# Estimates from a network trained on simulations for materials that may not exist (not simulated directly)

Compound & Space group & Functional & Electron effective mass [m_e] \\
\hline
Ga2S3 & Cm & ML-r2SCAN+rVV10 & 0.33 \\
MgMn2O3 & P-3m1 & ML-r2SCAN+U & 0.35 \\
Fr4KNpAg2PbBr13 & P2/m & ML-r2SCAN+rVV10 & 12.8 \\
CsLi2TaSi4O12 & C2 & ML-DFT (r2SCAN) & 3.7 \\
tetragonal Cd₂SnSiMn₄ & I4̄ & ML-DFT (r2SCAN) & 0.80 \\
rhombohedral CsNa₄Si₆Ag₃As₁₂ & R3̄m & ML-r2SCAN+rVV10 & 0.36 \\
triclinic C₁₇H₂₀AlNS & P1̄ & ML-r2SCAN+rVV10 & 6.1 \\
orthorhombic Al₂AgPoTeAs & Pmn2₁ & ML-r2SCAN+rVV10 & 0.142 \\
RbAgH3 & I4/mmm & ML-r2SCAN+rVV10 & 0.34 \\
InBi3O4I4 & Amm2 & ML-r2SCAN+rVV10 & 0.38 \\
hexagonal elpasolite Cs₂NaCrF₆ & - & ML-r2SCAN+U & 15.0 \\
hexagonal Dy₂(SeO₃)₃ & P6₃/m & ML-DFT (r2SCAN) & 1.69 \\
Sr2CaSnSe4 & P2/m & ML-r2SCAN+rVV10 & 0.39 \\
La2MgZnS5 & Cmc21 & ML-DFT (r2SCAN) & 0.66 \\
monoclinic K₃Cu₃Nb₂S₈ & C2/c & ML-r2SCAN+rVV10 & 4.1 \\
triclinic Si₂GeSe₆O₁₈ & P1 & ML-DFT (r2SCAN) & 2.9 \\